Approximate values: calculated results with some random noise added.

For the C-segregated Σ5(310) boundary in Mo (interstitial position 1), we find the approximate r2SCAN (Ansatz, on a learned potential's structure, mesh ang: 32) segregation energy per defect to be -2.53 eV.
Approximate r2SCAN (Ansatz, on a learned potential's structure, mesh ang: 32) puts the segregation energy per defect for a Σ3(112) boundary in molybdenum with one atom removed from the tightest site per 4-fold cell at -0.05 eV.
Result for a (10-14) grain boundary in Ru with C in hole 1 and O in hole 2 and C in hole 3, approximate r2SCAN (VASP, on a learned potential's structure, coarse mesh) level, segregation energy per defect: about -0.9 eV.
The segregation energy per defect that approximate r2SCAN assigns to the S-doped Ru (11-22) grain boundary (dopant at interstitial position 1, small-volume Ru site vacant) is about -1.88 eV.
For reference, the approximate r2SCAN segregation energy per defect for a Σ = 5 (310) CSL boundary of Cu in its second atomic arrangement with O inserted in cavity no. 2 is about -0.39 eV.
With exchange and correlation described by approximate r2SCAN (Ansatz, on a learned potential's structure, grain ang: 14, mesh ang: 32, relaxed ang: 10), the segregation energy per defect for a Σ13(320) grain boundary in W with its roomy atom taken out and its tight atom taken out is -1.8 eV.
When a Σ = 13 (134) rhodium grain boundary with F inserted into interstice 2 is treated with approximate r2SCAN+rVV10 (VASP, on a learned potential's structure, coarse mesh), the segregation energy per defect is -2.26 eV.
With exchange and correlation described by approximate HSE06 (Ansatz, on a learned potential's structure, coarse mesh), the segregation energy per defect for a Σ5(210) grain boundary in Cu (second structure) with C at interstitial site 2 and O substituted at the loose site is about -0.98 eV.
With approximate r2SCAN, the segregation energy per defect for a (20-21) grain boundary in ruthenium with phosphorus filling interstice 1 and oxygen replacing the host atom at the open site is -1.47 eV.
Density functional theory with approximate r2SCAN (Ansatz, relaxing) puts the segregation energy per defect for the Ru (11-22) grain boundary with S at interstitial site 2 at about 0.13 eV.
Estimated segregation energy per defect for a (10-15) grain boundary in Ru (structure 2) with a vacancy at the tight site (approximate r2SCAN): about -1.64 eV.
Checked the approximate LDA (Quantum ESPRESSO, on a learned potential's structure, mesh ang: 32) segregation energy per defect for the Ru (10-15) grain boundary with S at interstitial site 1 and got about -2.27 eV.
Approximate r2SCAN predicts the segregation energy per defect for a Σ9(114) boundary in tungsten with nitrogen segregated to interstitial site 1 to be about -2.58 eV.
Approximate LDA (VASP, mesh ang: 32) predicts the segregation energy per defect for a 4-fold supercell of the cobalt Σ3(111) grain boundary containing interstitial carbon at position 1 to be 0.2 eV.
As for a Σ13(510) tungsten grain boundary with sulfur occupying interstice 1 in a cell enlarged by a factor of 2, the segregation energy per defect with approximate r2SCAN (Ansatz, relaxing) comes out at about -3.45 eV.
Here the segregation energy per defect for a 2-fold supercell of the molybdenum Σ3(112) grain boundary containing interstitial oxygen at position 1 is given by approximate r2SCAN (VASP, on a learned potential's structure, cutoff ev: 450, mesh ang: 32, semicore: True) as -1.51 eV.
Within approximate r2SCAN, the segregation energy per defect for a Σ11(332) grain boundary in W with B in hole 2 and O in hole 3 and Si for its roomy atom comes to about -1.67 eV.
Method: approximate r2SCAN; property: segregation energy per defect; structure: a Σ3(111) grain boundary in Cu with substitutional O at the tight site (7-fold supercell); value: about 0.43 eV.
